Surrogate-model predictions

surrogate hybrid DFT (HSE06) gives vacancy-mediated I diffusion on the C sublattice in 3C-silicon carbide (charge state +1) a migration barrier of 5.48 eV.
ML-hybrid DFT (HSE06) gives Zn substituting for Ga neighboring the Na interstitial in gallium(III) nitride an E_b (neutral defects, isolated defects minus complex) of 3.57 eV.
ML-DFT (r2SCAN) predicts that Ni migration by the interstitial mechanism in Al2O3 [C2/m] (θ-phase, charge +1) has a migration barrier of 0.18 eV.
estimated hybrid DFT (HSE06) gives O substituting for As neighboring Si substituting for In in CuAu-I ordered InGaAs2 [No. 115] (an ordered alloy) (remark: shallow levels aren't counted) a (0/2+) thermodynamic transition level above the valence band edge of 0.46 eV.
ML-predicted hybrid DFT (HSE06) gives Mo substituting for Sc neighboring N substituting for O in C-type scandium(III) oxide (remark: shallow levels aren't counted) a (4+/5+) thermodynamic transition level above the valence band edge of 0.63 eV.
ML-estimated hybrid DFT (HSE06) gives Ti on C's site next to interstitial F in C [Fd-3m] (remark: shallow levels aren't counted) a (−/0) thermodynamic transition level below the conduction band edge of 3.27 eV.
surrogate hybrid DFT (HSE06) predicts that the H interstitial neighboring the K interstitial in silicon (remark: shallow levels aren't counted) has a (0/2+) thermodynamic transition level above the valence band edge of 0.19 eV.
ML-hybrid DFT (HSE06) gives Ca substituting for In neighboring Na substituting for In in bixbyite indium sesquioxide [No. 206] an E_b (Ca_In^0 + Na_In^0 ⇌ (Ca_In–Na_In)^0, isolated defects minus complex) of 1.28 eV.
estimated DFT (r2SCAN) predicts that vanadium migration by the interstitial mechanism in BAs [F-43m] (zinc-blende, charge +2) has a migration barrier of 2.76 eV.
ML-estimated hybrid DFT (HSE06) gives a Hf vacancy defect neighboring the vanadium interstitial in polar orthorhombic hafnium dioxide [No. 29] an E_b (Vac_Hf^4- + vanadium_i^+ ⇌ (Vac_Hf–vanadium_i)^3-, isolated defects minus complex) of 2.58 eV.
ML-estimated DFT (r2SCAN) gives vacancy-mediated K diffusion on the Zn sublattice in zinc(II) oxide (charge state -3) a migration barrier of 1.54 eV.
surrogate hybrid DFT (HSE06) predicts that Ba substituting for Zr neighboring Cl substituting for O in m-zirconium oxide has an E_b (Ba_Zr^2- + Cl_O^0 ⇌ (Ba_Zr–Cl_O)^2-, isolated defects minus complex) of 0.89 eV.
estimated hybrid DFT (HSE06) predicts that vacancy-mediated Ba diffusion on the Ga sublattice in gallium antimonide (charge state -4) has a migration barrier of 2.32 eV.
ML-hybrid DFT (HSE06) predicts that Sc substituting for Ga neighboring an As vacancy defect in gallium(III) arsenide has an E_b (Sc_Ga^0 + Vac_As^+ ⇌ (Sc_Ga–Vac_As)^+, isolated defects minus complex) of 0.51 eV.
ML-predicted hybrid DFT (HSE06) gives Sr substituting for W neighboring a S vacancy defect in 2H-tungsten disulphide [No. 194] (remark: shallow levels aren't counted) an acceptor ionization energy (−/0) of 0.7 eV.
ML-estimated hybrid DFT (HSE06) predicts that In substituting for Ti neighboring Zn substituting for Ti in anatase titania (remark: shallow levels aren't counted) has an acceptor ionization energy (−/0) of 1.01 eV.